Estimates from a network trained on simulations for materials that may not exist (not simulated directly)

With ML-r2SCAN+rVV10, we obtain for amorphous In42Sn33S25 oxide (remark: a learned potential made the glass) an energy of formation of -1.84 eV atom⁻¹.
Calculations on the neutral Se vacancy in Al2TmSe [I4_1/amd] (selenium chemical potential at its upper limit) with ML-r2SCAN+rVV10 yield a defect formation energy of 3.56 eV.
With ML-r2SCAN+rVV10, we obtain for CaRu2·8H2O [P-1] an enthalpy of formation of -1.02 eV atom⁻¹.
With ML-DD-RSH-CAM, we obtain for the H interstitial in BaCeN2 [Cmce] (remark: further charges may be stable) an ε(0/+1) − E_v of 1.72 eV.
Calculations on amorphous Ta71Nb22Ni7 oxide with ML-r2SCAN with HSE06's shift (remark: a learned potential made the glass; this method failed a lab check) yield a predicted Tauc optical gap of 4.40 eV.
Calculations on Sr2RuN2 [I4/mmm] with ML-r2SCAN+rVV10 yield a bulk elastic modulus of 77 GPa.
Calculations on BaPt2ZnGa (001) [I-4m2] with ML-r²SCAN yield a surface energy γ of 0.90 J m⁻².
With ML-HSE06 with spin–orbit coupling, we obtain for Zn0.5Cd0.5Se/AlAs0.75Sb0.25 on MgS(001) (remark: this method failed a lab check) a conduction band offset E_c(AlAs0.75Sb0.25) − E_c(Zn0.5Cd0.5Se) of 0.50 eV.